Estimates, from a fitted model

# ML-estimated bulk modulus [GPa]; ML-estimated highest optical phonon frequency [cm⁻¹]
CN2, 90 2006
Zn0.13Mg0.87O, 160 595
Si0.68Ge0.32, 90 492
Ba0.9Ce0.1, 10 102
Ti6S5, 110 383
Ge3Pd7, 160 251
Mg1.61Co1.39O4, 170 662
DyHSeO5, 77 1755
GdPS3, 51 510
zirconium(II) fluoride, 80 472
CuTe4Pt, 52 177
Eu2GaPd2, 62 177
LuNbAu4, 150 191
Sr0.94Zn0.06Te, 37 139
FeAg3(CoO3)2, 160 649
DyO4, 90 1091
ordered HfSi0.5Sn0.5, 130 383
Hf5Si3Tl, 140 377
Li2B2, 67 1002
ordered Ca0.5Ba0.5S, 52 257
Cu4Nb2O9, 90 840
FeAl0.25Si0.75, 210 443
La2.8Ho0.2NbO7, 110 818
GeIn4Yb, 51 170
Ge(WO4)2, 66 1068
YRu4Sb12, 100 240
Mn3Si5, 150 498
Mo0.65Ta0.35Se2, 49 327
AgIn(SiO3)2, 120 1051
SrGa3, 51 217
TlSmSe2, 40 155
Rb2SeBr6, 16 223